According to ML-r2SCAN shifted to the HSE06 gap, Al2Tl2As2O7 (space group P-3m1, trigonal) has an ordinary index no at 589 nm (E ⊥ c) of 1.95.

At the ML-r2SCAN+rVV10 shifted to the HSE06 gap level, Sr4As2ICl (space group R-3m, rhombohedral) shows an ordinary index no at 589 nm (E ⊥ c) of 2.66.

According to ML-r2SCAN+rVV10 shifted to the HSE06 gap, SnSrSe2 (space group R-3m, rhombohedral) has an ordinary index no at 589 nm (E ⊥ c) of 3.46.

At the ML-r2SCAN shifted to the HSE06 gap level, CaSiSeO6 (space group P312, trigonal) shows an ordinary index no at 589 nm (E ⊥ c) of 1.84.

At the ML-r2SCAN+rVV10 shifted to the HSE06 gap level, Ca4As2ICl (space group R-3m, rhombohedral) shows an ordinary index no at 589 nm (E ⊥ c) of 2.68.

According to ML-r2SCAN+rVV10 shifted to the HSE06 gap, RbLi2InF6 (space group R-3) has an ordinary index no at 589 nm (E ⊥ c) of 1.40.

According to ML-r2SCAN+rVV10 shifted to the HSE06 gap, AgK2SbS4 (space group I-42m, tetragonal) has an ordinary index no at 589 nm (E ⊥ c) of 2.41.

At the ML-r2SCAN shifted to the HSE06 gap level, CaK2B4N4H20 (space group I4_1/a, tetragonal) shows an ordinary index no at 589 nm (E ⊥ c) of 1.57.

According to ML-r2SCAN shifted to the HSE06 gap, Cs2PaP2O8 (space group P-3, trigonal) has an ordinary index no at 589 nm (E ⊥ c) of 1.60.

At the ML-r2SCAN shifted to the HSE06 gap level, CoMg3H7 (space group P6_3/mmc, hexagonal) shows an ordinary index no at 589 nm (E ⊥ c) of 2.19.

At the ML-r2SCAN shifted to the HSE06 gap level, SnInRbF6 (space group P-31c, trigonal) shows an ordinary index no at 589 nm (E ⊥ c) of 1.59.

According to ML-r2SCAN shifted to the HSE06 gap, Ca4UTlV3O14 (space group P63/mmc) has an ordinary index no at 589 nm (E ⊥ c) of 2.22.

According to ML-r2SCAN shifted to the HSE06 gap, Na3Tl3GeO8 (space group R-3m) has an ordinary index no at 589 nm (E ⊥ c) of 2.19.

At the ML-r2SCAN+U+rVV10 shifted to the HSE06 gap level, KPbCeCl6 (space group P312) shows an ordinary index no at 589 nm (E ⊥ c) of 1.70.

According to ML-r2SCAN+rVV10 shifted to the HSE06 gap, K5NaO2Se (space group P4/mmm) has an ordinary index no at 589 nm (E ⊥ c) of 1.83.

At the ML-r2SCAN shifted to the HSE06 gap level, Ca3BO3P (space group P6_3/mmc, hexagonal) shows an ordinary index no at 589 nm (E ⊥ c) of 2.31.